Au3SnSb2 (Amm2) / ML-r2SCAN / plasma frequency: 6.5 eV
MgMnFe7Ge2O17 (C2/c) / ML-r2SCAN+U / shear modulus: 82 GPa